A fitted model's guesses.

| crystal | space group | system | theory | remark | result |
|---|---|---|---|---|---|
| Al2Ir2FeTi2Ni | P-4m2 | - | ML-r2SCAN meta-GGA | - | max. plasma freq. 3.77 eV |
| HgKSbCl6 | P312 | - | ML-r2SCAN+rVV10 shifted to the HSE06 gap | - | n(E ⊥ c) at 589 nm 2.01 |
| FeNb3Sb2P6O24 | P1 | - | ML-r2SCAN+U shifted to the HSE06 gap | - | n∞ 1.93 |
| PtRu3S8 | Pmna | - | ML-r2SCAN+rVV10 | - | mean sound velocity vm 3.91 km/s |
| Ga2PbS4 | Fddd | V(Pb) defect, in the growth that favours it most | ML-r2SCAN with HSE06 band edges | further charges may be stable | formation energy at the VBM for charge state +2 1.22 eV |
| Ni2Y3O6 | I4/mmm | - | ML-r2SCAN+U | - | mean sound velocity vm 3.80 km/s |
| HfCl4Al3 | R-3m | - | ML-r2SCAN meta-GGA | - | absorptive part of the interband relative permittivity at 5 eV 1.90 |
| InAsO4 (indium arsenate) | R-3 | (11-20) slab | ML-r2SCAN meta-GGA | - | energy of filled surface states above the top of the valence band 0.57 eV |